Values estimated by a neural network for possibly hypothetical materials (not calculations):

With ML-r2SCAN+rVV10, we obtain for an orthorhombic SnS(100)/rhombohedral InSe(0001) junction (remark: this method failed a lab check) an ideal work of separation of 0.3 J/m^2.
With ML-r2SCAN meta-GGA, we obtain for Ir₅Zn₃ [P4/mmm] an elastic shear modulus of 109 GPa.
With ML-r2SCAN meta-GGA, we obtain for S in the Pt matrix (T = 800 K) a ΔG_seg at grain boundaries of -1.2 eV.
With ML-r2SCAN meta-GGA, we obtain for Gd3NiRh2Zn3 [P-62m] an estimated energy gap of 0.0 eV.
Calculations on Ca₂P₇I [P2₁/m] with ML-r2SCAN+rVV10 (remark: without LO-TO splitting) yield a highest-frequency Γ mode without LO–TO splitting of 484 cm-1.
Calculations on a F-on-S substitution in Ag₂Sc₂SnS₆ [C2/m] (at the allowed chemical potentials that minimize its formation energy) with ML-r2SCAN with HSE06 band edges (remark: further charges may be stable) yield a formation energy (E_F = E_g/2) of 0.8 eV.
Calculations on Pt₃PdGe₆ [R3̄m] with ML-r2SCAN meta-GGA yield a plasma frequency ω_p of 5.0 eV.
Calculations on the TaN-terminated Ta₂N(112̄1)–Mo(110) interface with ML-r2SCAN+rVV10 (remark: this method failed a lab check) yield an ideal work of separation of 4.7 J/m^2.
With ML-r2SCAN and r2SCAN+rVV10, we obtain for Be₂NI [R3̄m] an ion-clamped dielectric constant of 4.5.
Calculations on CdFe2CoTeO7 [Pnma] with ML-r2SCAN meta-GGA yield an estimated energy gap of 0.7 eV.
Calculations on CsCdAsSe₃ [Pmn2₁] (temperature: 300) with ML-r2SCAN+rVV10 yield an average LTC at 300 K excluding isotope scattering, from r2SCAN Boltzmann transport calculations of 0.4 W/(m·K).
With ML-r2SCAN meta-GGA, we obtain for LiNbZn₆ [P3̄] an estimated energy gap of 0.0 eV.
Calculations on amorphous Ge30Te58Ga12 with ML-r2SCAN+D3 (remark: a learned potential made the glass) yield an estimated gap without tail states of 1.0 eV.
Calculations on a cubic K₂SiF₆(111)/trigonal CaMg₂N₂(101̄1) junction with ML-r2SCAN+rVV10 with HSE06 band edges yield a valence band offset ΔE_v (positive if lower in CaMg₂N₂) of -7.0 eV.
With ML-TASK, we obtain for KTaHBrF4 [C2/m] an estimated energy gap of 5.1 eV.
Calculations on WNi₄/H-terminated diamond(110) with ML-r2SCAN meta-GGA yield an areal energy density of the interface of 1.6 J/m^2.